Machine-learning estimates, not calculations

crystal & symmetry & case & theory & result \\
\hline
quartz (silicon dioxide) & P3$_2$21, no. 154 & oxygen-site nitrogen next to an interstitial chromium atom & ML-estimated HSE06 hybrid DFT & pairing energy (positive = bound) for E$_F$ at the CBM 0.1 eV \\
m-zirconium oxide & - & zirconium-site tantalum next to an interstitial manganese atom & ML-HSE06 hybrid DFT & pairing energy (positive = bound) for neutral defects 0.49 eV \\
Si (elemental silicon) & - & sulfur substitutional next to an interstitial cobalt atom & ML-estimated HSE06 hybrid DFT & pairing energy (positive = bound) for S$_{\mathrm{Si}}^{×}$ + Co$_{\mathrm{i}}^{×}$ -> (S$_{\mathrm{Si}}$–Co$_{\mathrm{i}}$)$^{×}$ 0.98 eV \\
α-Al2O3 & R-3c & Ca on Al's site next to Se on O's site & ML-HSE06 hybrid DFT & pairing energy (positive = bound) for neutral defects 1.9 eV \\
anatase TiO2 & I41/amd & Mo on Ti's site next to N on O's site & estimated HSE06 hybrid DFT & pairing energy (positive = bound) for Mo$_{\mathrm{Ti}}^{••}$ + N$_{\mathrm{O}}^{•••••}$ -> (Mo$_{\mathrm{Ti}}$–N$_{\mathrm{O}}$)$^{•••••••}$ -0.95 eV \\
cubic scandium(III) oxide & Ia$\bar{3}$, no. 206 & oxygen vacancy next to an interstitial vanadium atom & ML-HSE06 hybrid DFT & pairing energy (positive = bound) for V$_{\mathrm{O}}$′ + vanadium$_{\mathrm{i}}$′ -> (V$_{\mathrm{O}}$–vanadium$_{\mathrm{i}}$)′′ 1.23 eV \\
cassiterite (stannic oxide) & - & tin-site indium next to tin-site lithium & ML-HSE06 hybrid DFT & pairing energy (positive = bound) for In$_{\mathrm{Sn}}^{×}$ + Li$_{\mathrm{Sn}}^{•}$ -> (In$_{\mathrm{Sn}}$–Li$_{\mathrm{Sn}}$)$^{•}$ 1.27 eV \\
GaN (gallium(III) nitride) & - & nitrogen-site fluorine next to the gallium self-interstitial & estimated HSE06 hybrid DFT & pairing energy (positive = bound) for F$_{\mathrm{N}}^{••}$ + Ga$_{\mathrm{i}}^{•}$ -> (F$_{\mathrm{N}}$–Ga$_{\mathrm{i}}$)$^{•••}$ 0.29 eV \\
4H-carborundum & P6$_3$mc, no. 186 & silicon-site gallium next to silicon-site vanadium & surrogate HSE06 hybrid DFT & pairing energy (positive = bound) for Ga$_{\mathrm{Si}}$′ + vanadium$_{\mathrm{Si}}^{•}$ -> (Ga$_{\mathrm{Si}}$–vanadium$_{\mathrm{Si}}$)$^{×}$ 0.61 eV \\
2H-WS2 & P63/mmc & C on W's site next to interstitial Ni & ML-predicted HSE06 hybrid DFT & pairing energy (positive = bound) for C$_{\mathrm{W}}$′ + Ni$_{\mathrm{i}}^{•}$ -> (C$_{\mathrm{W}}$–Ni$_{\mathrm{i}}$)$^{×}$ 1.4 eV \\
MgO (magnesia) & - & oxygen vacancy next to an interstitial nickel atom & ML-HSE06 hybrid DFT & pairing energy (positive = bound) for V$_{\mathrm{O}}^{×}$ + Ni$_{\mathrm{i}}^{×}$ + e⁻ -> (V$_{\mathrm{O}}$–Ni$_{\mathrm{i}}$)′ 1.02 eV \\
beta-trisilicon tetranitride & - & silicon-on-nitrogen antisite defect next to silicon-site strontium & surrogate HSE06 hybrid DFT & pairing energy (positive = bound) for Si$_{\mathrm{N}}^{••}$ + Sr$_{\mathrm{Si}}^{•}$ -> (Si$_{\mathrm{N}}$–Sr$_{\mathrm{Si}}$)$^{•••}$ 5.74 eV \\
C (carbon) & Fd$\bar{3}$m, no. 227 & aluminum substitutional next to an interstitial potassium atom & estimated HSE06 hybrid DFT & pairing energy (positive = bound) for Al$_{\mathrm{C}}$′ + K$_{\mathrm{i}}^{•}$ -> (Al$_{\mathrm{C}}$–K$_{\mathrm{i}}$)$^{×}$ 1.25 eV \\
InGaZnO$_4$ (indium gallium zinc oxide) & P2/m, no. 10 & indium-site cadmium next to zinc-site germanium, modeled as an ordered alloy & ML-predicted HSE06 hybrid DFT & pairing energy (positive = bound) for Cd$_{\mathrm{In}}$′ + Ge$_{\mathrm{Zn}}^{••}$ -> (Cd$_{\mathrm{In}}$–Ge$_{\mathrm{Zn}}$)$^{•}$ 0.68 eV \\
AlAs (aluminium arsenide) & - & aluminum-site gallium next to arsenic-site sulfur & ML-estimated HSE06 hybrid DFT & pairing energy (positive = bound) for E$_F$ at the CBM 0.1 eV \\
ZnO (zinc(II) oxide) & - & zinc-site antimony next to a zinc vacancy & ML-estimated HSE06 hybrid DFT & pairing energy (positive = bound) for E$_F$ at midgap 3.16 eV \\
GaP (gallium(III) phosphide) & - & gallium-site potassium next to a phosphorus vacancy & surrogate HSE06 hybrid DFT & pairing energy (positive = bound) for E$_F$ at the VBM 2.54 eV \\
HfZrO$_4$ (hafnium zirconate) & Pc, no. 7 & hafnium-site carbon next to oxygen-site tellurium, modeled as an ordered alloy & ML-estimated HSE06 hybrid DFT & pairing energy (positive = bound) for C$_{\mathrm{Hf}}^{×}$ + Te$_{\mathrm{O}}^{×}$ -> (C$_{\mathrm{Hf}}$–Te$_{\mathrm{O}}$)$^{×}$ 2.72 eV \\
Ge (germanium) & - & germanium self-interstitial next to an interstitial lithium atom & ML-HSE06 hybrid DFT & pairing energy (positive = bound) for Ge$_{\mathrm{i}}^{×}$ + Li$_{\mathrm{i}}^{•}$ + 2 e⁻ -> (Ge$_{\mathrm{i}}$–Li$_{\mathrm{i}}$)′ 0.64 eV \\
GaSb (gallium(III) antimonide) & - & gallium self-interstitial next to an interstitial nitrogen atom & ML-estimated HSE06 hybrid DFT & pairing energy (positive = bound) for neutral defects 1.7 eV \\
rhombohedral lanthanum aluminum oxide & - & aluminum vacancy next to an interstitial chromium atom & surrogate HSE06 hybrid DFT & pairing energy (positive = bound) for V$_{\mathrm{Al}}$′′′ + Cr$_{\mathrm{i}}^{••}$ -> (V$_{\mathrm{Al}}$–Cr$_{\mathrm{i}}$)′ 2.83 eV \\
fluorite calcium difluoride & - & calcium-site carbon next to calcium-site molybdenum & estimated HSE06 hybrid DFT & pairing energy (positive = bound) for C$_{\mathrm{Ca}}^{×}$ + Mo$_{\mathrm{Ca}}^{×}$ -> (C$_{\mathrm{Ca}}$–Mo$_{\mathrm{Ca}}$)$^{×}$ 1.87 eV \\
GaAs (gallium(III) arsenide) & - & gallium-site lutetium next to an arsenic vacancy & surrogate HSE06 hybrid DFT & pairing energy (positive = bound) for neutral defects 0.9 eV \\
2H-tungsten(IV) selenide & P6$_3$/mmc, no. 194 & tungsten-site gallium next to tungsten-site tantalum & ML-predicted HSE06 hybrid DFT & pairing energy (positive = bound) for Ga$_{\mathrm{W}}$′′ + Ta$_{\mathrm{W}}$′ -> (Ga$_{\mathrm{W}}$–Ta$_{\mathrm{W}}$)′′′ -0.86 eV \\